Surrogate-model predictions

With surrogate HSE, we obtain for the B_Ge–Sb_Ge pair in hexagonal GeO₂ (remark: shallow levels aren't counted) an acceptor level (0/−) above Ev of 5.22 eV. Calculations on N on O's site next to interstitial Na in monoclinic ZrO2 (P21/c) with ML-predicted HSE (remark: shallow levels aren't counted) yield a transition level (6+/5+) above Ev of 0.86 eV. Calculations on the Nb_Si–Oᵢ pair in α-quartz O₂Si (P3₂21) with estimated HSE (remark: shallow levels aren't counted) yield a double acceptor level (−/2−) above Ev of 7.45 eV. Calculations on the B_Ga–Mg_In pair in monoclinic GaInO₄Zn (P2/m) (ordered arrangement of the alloy atoms) with ML-estimated HSE (remark: shallow levels aren't counted) yield a donor level (+/0) above Ev of 0.27 eV. With ML-HSE, we obtain for the W_Ga–Clᵢ pair in wurtzite GaN (remark: shallow levels aren't counted) a double donor level (2+/+) above Ev of 1.78 eV. With ML-predicted HSE, we obtain for the Be_Al–S_O pair in theta-Al₂O₃ (C2/m) (remark: shallow levels aren't counted) a donor level (+/0) above Ev of 1.98 eV. With ML-HSE, we obtain for Sb on B's site next to interstitial H in cubic BAs (F-43m) (remark: shallow levels aren't counted) a donor level (+/0) above Ev of 1.71 eV. With ML-HSE, we obtain for the Lu_Zn–Mn_Zn pair in B4 OZn (remark: shallow levels aren't counted) a double donor level (2+/+) above Ev of 0.5 eV. With surrogate HSE, we obtain for the Mo_In–Si_In pair in bixbyite In₂O₃ (remark: shallow levels aren't counted) a triple donor level (3+/2+) above Ev of 2.28 eV. With ML-estimated HSE, we obtain for Lu on Hf's site next to interstitial O in HfO2 (Pca21) (remark: shallow levels aren't counted) a transition level (+/−) above Ev of 1.16 eV. Calculations on the Coᵢ–Oᵢ pair in diamond cubic Si (Fd3̄m) with ML-HSE (remark: shallow levels aren't counted) yield a donor level (+/0) above Ev of 1.11 eV. With ML-HSE, we obtain for a vacancy of N next to interstitial Li in wurtzite AlN (P63mc) (remark: shallow levels aren't counted) a donor level (+/0) above Ev of 3.55 eV. With estimated HSE, we obtain for Al on Ca's site next to B on Ca's site in CaF2 (Fm-3m) (remark: shallow levels aren't counted) a double acceptor level (−/2−) above Ev of 8.78 eV. Calculations on the Cl_C–Coᵢ pair in 4H-CSi with ML-estimated HSE (remark: shallow levels aren't counted) yield a triple donor level (3+/2+) above Ev of 0.86 eV. Calculations on the Cd_Ga–Beᵢ pair in zinc-blende GaP (F4̄3m) with ML-estimated HSE (remark: shallow levels aren't counted) yield a transition level (+/−) above Ev of 1.72 eV. With estimated HSE, we obtain for the Ag_Y–Ti_Y pair in bixbyite O₃Y₂ (remark: shallow levels aren't counted) an acceptor level (0/−) above Ev of 1.64 eV. Calculations on Ba on Si's site next to a vacancy of O in Si2N2O (Cmc21) with ML-HSE (remark: shallow levels aren't counted) yield a double acceptor level (−/2−) above Ev of 3.94 eV. Calculations on Be on Ga's site next to interstitial F in β-Ga2O3 (C2/m) with ML-HSE (remark: shallow levels aren't counted) yield a double acceptor level (−/2−) above Ev of 2.2 eV. With ML-predicted HSE, we obtain for the F_O–Sr_Zr pair in tetragonal O₄SiZr (I4₁/amd) (remark: shallow levels aren't counted) a transition level (−/3−) above Ev of 6.1 eV.